Estimated by a model fitted to DFT

According to ML-predicted r2SCAN+rVV10, KI(100) [Fm-3m] with an IrO2(110) [P4_2/mnm] overlayer (remark: this method failed a lab check: work of separation) has an interfacial work of separation of 0.82 J m⁻².
According to ML-predicted r2SCAN+rVV10, Cmcm YGe3(001) on P-6m2 NbN(10-11) has an interfacial work of separation of 2.85 J m⁻².
According to ML-predicted r2SCAN+rVV10, Zr2InN(0001) [P6_3/mmc] with a ZrRh3(100) [Pm-3m] overlayer has an interfacial work of separation of 5.69 J m⁻².
At the ML-predicted r2SCAN+rVV10 level, Fm-3m LaSb(100) on Fm-3m Pt(111) shows an interfacial work of separation of 2.85 J m⁻².
According to ML-predicted r2SCAN+rVV10, CuAu(001) [P4/mmm] with a SrHg(100) [Pm-3m] overlayer has an interfacial work of separation of 2.33 J m⁻².
At the ML-predicted r2SCAN+rVV10 level, Cd(0001) on scheelite-type CaMoO4(112) (remark: this method failed a lab check: a work of adhesion's change between two substrates) shows an interfacial work of separation of 0.4 J m⁻².
At the ML-predicted r2SCAN+rVV10 level, Cmcm Ta3N5(110) on R-3 CaPdF6(01-12) shows an interfacial work of separation of 1.12 J m⁻².
According to ML-predicted r2SCAN+rVV10, RbHoSe2(10-11) [R-3m] with a BaCO3(001) [Pnma] overlayer has an interfacial work of separation of 0.54 J m⁻².
According to ML-predicted r2SCAN+rVV10, R-3c LaAlO3(10-14) on R3m GeTe(11-20) has an interfacial work of separation of 0.78 J m⁻².
At the ML-predicted r2SCAN+rVV10 level, P-6m2 TaN(10-10) on Fm-3m Li2Te(111) (remark: this method failed a lab check: work of separation) shows an interfacial work of separation of 0.5 J m⁻².
According to ML-predicted r2SCAN+rVV10, Cu3Al(021) [Pmmn] with a Sc2C(01-11) [P-3m1] overlayer has an interfacial work of separation of 2.49 J m⁻².
According to ML-predicted r2SCAN+rVV10, Cmcm NiB(010) on Pm-3m Ti3AlN(110) has an interfacial work of separation of 4.24 J m⁻².